Predictions of a model fitted to DFT for known or invented materials

Calculations on Sc7Nb6Zn14SiSb8 (I4/mmm) with ML-r2SCAN meta-GGA yield a plasma frequency of 2.39 eV.
With ML-r2SCAN meta-GGA, we obtain for YGa2Al2 (I4/mmm) a plasma frequency of 5.62 eV.
With ML-r²SCAN, from the Fermi surface, we obtain for LiPaMnCu3Sb (P4/mmm) an average unscreened plasma frequency of 2.93 eV.
With ML-r2SCAN meta-GGA, we obtain for Am4Ce3YN8 (R-3m) a plasma frequency of 1.55 eV.
Calculations on LiAc2PdO6 (P2_1/c) with ML-r2SCAN meta-GGA yield a plasma frequency of 0.97 eV.
With ML-r²SCAN, from the Fermi surface, we obtain for Ti3Sc2 (R-3m) an average unscreened plasma frequency of 2.41 eV.
Calculations on PZrFe4 (F-43m) with ML-r2SCAN meta-GGA yield a plasma frequency of 2.94 eV.
Calculations on AlAg5 (Cmmm) with ML-r2SCAN meta-GGA yield a plasma frequency of 7.91 eV.